Machine-learning estimates, not calculations

When orthorhombic Ca2Ge(100) on tetragonal YPO4(110) is calculated with ML-estimated r2SCAN+rVV10, the separation work is 0.7 J m⁻². We ran ML-estimated r2SCAN+rVV10 on trigonal IrGe4(10-10) on trigonal AgScSe2(10-12) (remark: this method failed a lab check: work of separation) and found that its separation work is 1 J m⁻². We ran ML-estimated r2SCAN+rVV10 on cubic CdTe(110) on trigonal Se(10-10) and found that its separation work is 0.2 J m⁻². We ran ML-estimated r2SCAN+rVV10 on orthorhombic Ag2GeS3(110) on cubic antiperovskite Ca3PN(100) and found that its separation work is 1.5 J m⁻². When α-Ti2Se(010) on trigonal ZrTe2(0001) is calculated with ML-estimated r2SCAN+rVV10, the separation work is 1.2 J m⁻². We ran ML-estimated r2SCAN+rVV10 on orthorhombic YSi(010) on monoclinic MoTe2(001) and found that its separation work is 1.3 J m⁻². When Pm-3m ScPd3(100) on P63/mmc CuAlO2(10-10) is calculated with ML-estimated r2SCAN+rVV10 (remark: this method failed a lab check: work of separation), the separation work is 1.8 J m⁻². We ran ML-estimated r2SCAN+rVV10 on cubic RuAl(111) on trigonal SiTe2(0001) and found that its separation work is 2.9 J m⁻². We ran ML-estimated r2SCAN+rVV10 on sodalite-type Ca4Al6O13(100) on cubic ZnSe2(100) and found that its separation work is 0.7 J m⁻². When rock-salt NbN(100) on MAX-phase Ti2GaN(0001) is calculated with ML-estimated r2SCAN+rVV10, the separation work is 4 J m⁻². We ran ML-estimated r2SCAN+rVV10 on Im-3m Ta(100) on R-3c ScBO3(10-14) (remark: this method failed a lab check: work of separation) and found that its separation work is 1.3 J m⁻². We ran ML-estimated r2SCAN+rVV10 on face-centered cubic Al(111) on L12 ScRh3(111) and found that its separation work is 4.6 J m⁻².